Surrogate-model predictions

Task: estimate the ML-estimated r²SCAN+rVV10 result for CaCO3 (10−14) (calcite structure) covered by Al3Sc (111) (remark: this method failed a lab check: a work of adhesion's change between two substrates).
Answer: interfacial cleavage energy 0.71 J/m2

Task: estimate the ML-estimated r²SCAN+rVV10 result for Fm-3m Rh(100) on Fd-3m ZnAl2O4(100) (remark: this method failed a lab check: work of separation).
Answer: work of separation (WoS) 1.83 J/m2

Q: What does ML-estimated r²SCAN+rVV10 give for KZnF3 (100) [Pm-3m]/RuSe2 (100) [Pa-3]?
A: The work of separation (WoS) is 0.77 J/m2.

Task: estimate the ML-estimated r²SCAN+rVV10 result for Ti(0001) on PbF2(110) (fluorite structure) (remark: this method failed a lab check: a work of adhesion's change between two substrates).
Answer: interfacial cleavage energy 2.84 J/m2

Q: What does ML-estimated r²SCAN+rVV10 give for NbSi2 (0001) (C40 structure) covered by Ti (0001) (remark: this method has passed no lab check, and failed one on pairs that react)?
A: The interfacial cleavage energy is 4.58 J/m2.

Task: estimate the ML-estimated r²SCAN+rVV10 result for TiSb2 (101) [I4/mcm]/MoTe2 (001) [P21/m].
Answer: work of separation (WoS) 0.53 J/m2

Q: What does ML-estimated r²SCAN+rVV10 give for P63/m Nb3Te4(10-10) on P42/mnm IrO2(100)?
A: The work of separation (WoS) is 2.21 J/m2.

Task: estimate the ML-estimated r²SCAN+rVV10 result for YGa2 (0001) [P6/mmm]/GaSb (111)B [F-43m] (remark: this method failed a lab check: work of separation).
Answer: work of separation (WoS) 2.54 J/m2

Task: estimate the ML-estimated r²SCAN+rVV10 result for HfO2 (100) [P42/nmc]/Ar (100) [Fm-3m].
Answer: work of separation (WoS) 0.18 J/m2

Q: What does ML-estimated r²SCAN+rVV10 give for Nb3Sn (110) [Pm-3n]/Ba2ZnBi2 (010) [Ibam] (remark: this method failed a lab check: work of separation)?
A: The work of separation (WoS) is 1.47 J/m2.

Task: estimate the ML-estimated r²SCAN+rVV10 result for Co-terminated CoSi (111) (FeSi structure) covered by Ir (001) (remark: this method has passed no lab check, and failed one on pairs that react).
Answer: interfacial cleavage energy 4.79 J/m2

Q: What does ML-estimated r²SCAN+rVV10 give for WB2 (10-12) [P63/mmc]/VN (100) [Fm-3m]?
A: The work of separation (WoS) is 2.84 J/m2.

Q: What does ML-estimated r²SCAN+rVV10 give for MnF2 (100) [P42/mnm]/CaCd2Sb2 (0001) [P-3m1]?
A: The work of separation (WoS) is 0.46 J/m2.

Task: estimate the ML-estimated r²SCAN+rVV10 result for Sr4P2O (101) [I4/mmm]/Ga2O3 (10-11) [R-3c].
Answer: work of separation (WoS) 1.76 J/m2

Q: What does ML-estimated r²SCAN+rVV10 give for Cu (110) [Fm-3m]/ZrO2 (101) [P42/nmc] (remark: this method failed a lab check: work of separation)?
A: The work of separation (WoS) is 1.16 J/m2.

Task: estimate the ML-estimated r²SCAN+rVV10 result for Ga(010) on Mo5Si3(101) (W5Si3 structure) (remark: this method has passed no lab check, and failed one on pairs that react).
Answer: interfacial cleavage energy 2.98 J/m2

Task: estimate the ML-estimated r²SCAN+rVV10 result for Nb2C (01−12) (anti-CdI2 structure) covered by Rh (111) (remark: this method has passed no lab check, and failed one on pairs that react).
Answer: interfacial cleavage energy 4.47 J/m2

Q: What does ML-estimated r²SCAN+rVV10 give for Al (111) [Fm-3m]/Ca2Nb2O7 (110) [Fd-3m] (remark: this method failed a lab check: work of separation)?
A: The work of separation (WoS) is 0.69 J/m2.

Task: estimate the ML-estimated r²SCAN+rVV10 result for TaNi2 (001) [I4/mmm]/Ru (10-10) [P63/mmc].
Answer: work of separation (WoS) 5.05 J/m2

Task: estimate the ML-estimated r²SCAN+rVV10 result for W (111) [Im-3m]/SrPd5 (10-10) [P6/mmm].
Answer: work of separation (WoS) 4.87 J/m2

Task: estimate the ML-estimated r²SCAN+rVV10 result for Sc(0001) on Mo-ended SrMoO3(001) (cubic perovskite structure) (remark: this method has passed no lab check, and failed one on pairs that react).
Answer: interfacial cleavage energy 3.42 J/m2

Q: What does ML-estimated r²SCAN+rVV10 give for I41/amd Sn(100) on P31c Ge3N4(10-10) (remark: this method failed a lab check: work of separation)?
A: The work of separation (WoS) is 1.85 J/m2.

Q: What does ML-estimated r²SCAN+rVV10 give for Nb2O5 (100) [C2/c]/MgPdF6 (01-12) [R-3]?
A: The work of separation (WoS) is 0.63 J/m2.

Task: estimate the ML-estimated r²SCAN+rVV10 result for Fm-3m NbN(100) on Fm-3m Pd(100).
Answer: work of separation (WoS) 3.11 J/m2

Task: estimate the ML-estimated r²SCAN+rVV10 result for CoPt (001) [P4/mmm]/In (110) [I4/mmm].
Answer: work of separation (WoS) 2.88 J/m2

Q: What does ML-estimated r²SCAN+rVV10 give for Pd2Si (10−11) (Fe2P structure) covered by In (101) (remark: this method has passed no lab check, and failed one on pairs that react)?
A: The interfacial cleavage energy is 1.94 J/m2.

Task: estimate the ML-estimated r²SCAN+rVV10 result for Pm-3m Cu3Au(110) on P-3m1 Ta2C(0001).
Answer: work of separation (WoS) 4.03 J/m2

Q: What does ML-estimated r²SCAN+rVV10 give for TaNi2 (110) [I4/mmm]/In (101) [I4/mmm]?
A: The work of separation (WoS) is 2.55 J/m2.

Q: What does ML-estimated r²SCAN+rVV10 give for InGaAs2 (100) [P-4m2] [zincblende (110)]/AgCoO2 (10-10) [P63/mmc]?
A: The work of separation (WoS) is 0.95 J/m2.

Task: estimate the ML-estimated r²SCAN+rVV10 result for TaSi2 (10-10) [P6422]/NdOCl (001) [P4/nmm] (remark: this method failed a lab check: work of separation).
Answer: work of separation (WoS) 0.73 J/m2

Q: What does ML-estimated r²SCAN+rVV10 give for Pd (111) [Fm-3m]/Co (100) [Fm-3m]?
A: The work of separation (WoS) is 4.14 J/m2.

Task: estimate the ML-estimated r²SCAN+rVV10 result for Pna21 BiInO3(100) on Fm-3m K2Te(110).
Answer: work of separation (WoS) 0.85 J/m2